Properties predicted by machine learning for possibly hypothetical materials (not first-principles results):

Q: What does ML-r2SCAN give for orthorhombic GaAl₂Sc (space group Cmcm)?
A: The CIELAB lightness L* is 82.9.

Task: estimate the ML-r2SCAN result for orthorhombic Ga₃Ti₂Sc₄AsN₂ (space group C222).
Answer: CIELAB lightness L* 75.7

Q: What does ML-r2SCAN give for triclinic Au₄Ir₂Ca₅Ba (space group P1)?
A: The CIELAB lightness L* is 74.8.

Q: What does ML-r2SCAN give for tetragonal Cu₄AuPd (space group P4/mmm)?
A: The CIELAB lightness L* is 83.8.